Task: estimate the ML-r2SCAN+rVV10 shifted to the HSE06 gap result for MnFeS2 in P-4m2.
Answer: direct absorption coefficient at 589 nm 0.0 per μm